Estimated by a model fitted to DFT

Sn on interstitial sites, q = 0 in CdTe (zinc-blende) was studied in surrogate r2SCAN, where its long-range migration barrier equals 0.65 eV.

Within ML-predicted HSE06, C interstitial with charge 0 in wurtzite BeO is found to have a long-range migration barrier of 1.92 eV.

Within estimated HSE06, Cd interstitial carrying total charge +1 in HfSiO4 (zircon-type) is found to have a kinetic barrier to long-range diffusion of 0.18 eV.

Interstitial Cr with charge +1 in bulk hexagonal BN was studied in ML-estimated HSE06, where its migration barrier equals 0.31 eV.

N interstitial carrying total charge +1 in Al2O3 in C2/m (θ-phase) was studied in surrogate HSE06, where its diffusion barrier equals 1.47 eV.

C migration by the interstitial mechanism in In2O3 in Ia-3 (bixbyite, charge +4) was studied in ML-estimated r2SCAN, where its activation energy for migration equals 1.77 eV.

Within ML-r2SCAN, P on interstitial sites with charge 0 in zinc-blende GaSb is found to have a migration energy of 0.6 eV.

Within ML-hybrid DFT (HSE06), C-vacancy-assisted migration of C-site vanadium in C in Fd-3m (diamond-cubic, q=+2) is found to have a migration barrier of 7.82 eV.

Within ML-estimated r2SCAN, interstitial W atoms, q = +6 in zinc-blende ZnTe is found to have a migration barrier of 1.91 eV.

Within ML-HSE06, W(i) [0] in ZnS (zinc-blende) is found to have a rate-limiting migration barrier of 1.24 eV.

Within estimated HSE06, mobile interstitial I [+3] in SiC in F-43m (3C) is found to have a kinetic barrier to long-range diffusion of 3.81 eV.

Within ML-predicted r2SCAN, S_Rh + V_Rh complex in fcc Rh is found to have a migration energy of 1.37 eV.

Interstitial C atoms, q = +2 in Ga2O3 (β-phase) was studied in ML-estimated HSE06, where its migration barrier equals 1.2 eV.

The +1 state of Y(i) in WS2 in P63/mmc (bulk 2H) was studied in ML-estimated r2SCAN, where its migration barrier equals 1.52 eV.

Within estimated r2SCAN, Hf in interstitial configuration with charge +1 in BAs (zinc-blende) is found to have a migration barrier of 2.15 eV.

Diffusing As interstitials in charge state +5 in tetragonal SrTiO3 was studied in ML-predicted r2SCAN, where its migration energy equals 1.73 eV.